Estimates, from a fitted model

For each compound: ML-estimated low-frequency dielectric constant; ML-estimated bulk modulus [GPa]; ML-estimated thermal conductivity λ [W/mK]; ML-estimated Debye temperature θ_D [K]
Mn0.96Li0.04Te 21, 37.3, 2.14, 190
Sr3Ta4PbBi4O21 90, 96, 1.04, 340
NaMg0.96Cd0.04AsO4 7.2, 75, 3.11, 500
Ba8Y3Nb7O30 43, 112, 1.07, 410
FeDyTe3 (space group Pnma) 23, 46.2, 0.99, 190
SmTaSiTe6 (space group Pnma) 20, 30.8, 0.85, 160
MgCu3Ti4O12 110, 203, 3.19, 620
SrAg2As2O7 10, 66, 1.18, 280
GeS0.08O1.92 7.6, 61, 12.1, 410
Be0.1Mg0.9O 10, 164, 15.3, 910
Sr2ZnV0.08Te0.92O6 16, 143, 2.42, 400
RbLa3F10 10, 71, 2.11, 320
Ca5Fe9Si3O23 16, 139, 3.57, 520
ordered Cd0.125Hg0.875Te 20, 43.3, 0.86, 140
Sr2Nb2TeO10 16, 97, 1.79, 390
Rb3GaS3 7.5, 21.3, 0.88, 180
Sr2HoNbO6 28, 142, 2.40, 440
Sr2HgNbTb0.0036Ce0.0144O6.036 30, 127, 1.46, 330
NiBr 7.6, 26.5, 10.9, 180
Ba0.2978Ca0.0092Eu0.692V1.01O2.95 27, 182, 2.67, 490
Ba2.6Ca0.4Re2O7 19, 122, 1.96, 360
CsCdAg3Br6 8, 17.2, 0.217, 120
Ca2NbNdO6 (space group C2/m) 30, 139, 1.97, 470
Al2Sn3As2P2 21, 54, 3.52, 270
ZrI4 (zirconium tetraiodide) (space group C2/c) 6.9, 10.9, 0.76, 110
TlCr(SO4)2 8, 37.1, 2.42, 340
PbZr0.26Ti0.74O3 170, 78, 1.58, 310
PdPb2Br2I8 11, 12.8, 0.51, 98
SiNiO3 6.8, 141, 7.1, 660
P2S2O9 (space group P2_1/c) 5.4, 22.7, 4.54, 370
Ba3Li4MgP4 17, 42.3, 2.10, 340
SrSi(GeO3)3 9, 112, 2.28, 480